Q: What does ML-r2SCAN give for Lu5B2C5 [P4/ncc]?
A: The T_Debye is 419 K.

Task: estimate the ML-r2SCAN result for La2CaIr9 [R-3m].
Answer: ħω_p (max) 3.18 eV

Q: What does ML-r²SCAN+rVV10 give for Na3Sr2EuAs3 [Amm2]?
A: The ε″ (interband, 1.5 eV) is 1.87.

Task: estimate the ML-r²SCAN+rVV10 shifted to the HSE06 gap result for C30H32Os2O2S2Si2 [P-1].
Answer: predicted E_onset − E_g 0.051 eV